# Approximate values from a learned model

crystal, space group, system, method, remark, result
"LaIn0.25Sc0.75O3/LaY0.75Sc0.25O3 heterojunction, pseudomorphic on CaZrO3(001)", -, -, an ML model of a dielectric-dependent hybrid + spin-orbit coupling, this method failed a lab check, electron barrier from the first layer into the second 0.3 eV
tetragonal MnLi4, #87, -, ML-DFT (r2SCAN), -, plasma frequency 4.1 eV
"P63/mmc Co(10-11) on Pnnm InS(010), fit 3", -, -, ML-r²SCAN+rVV10 with HSE06 band edges, this method failed a lab check, electron barrier 0.7 eV
orthorhombic YCo3, #19, -, ML-DFT (r2SCAN), without LO-TO splitting, highest zone-center phonon 294 cm⁻¹
(101)-oriented monoclinic Ba2Zn2SnAs4 surface, #12, -, ML-DFT (r2SCAN), -, work function 3.7 eV
a-As0.23Sb0.17Te0.29Se0.07S0.24, -, -, ML-r²SCAN+D3, a learned potential made the glass, formation energy 0.0 eV/atom
cubic CsBr (110)/ferroelectric orthorhombic ZrO2 (110) stack, -, -, ML-r²SCAN+rVV10 with HSE06 band edges, -, valence offset (film less substrate) 0.0 eV
orthorhombic CsCaInS3, #62, "V_In[0], In-rich", ML-r²SCAN+rVV10, -, formation energy 4.1 eV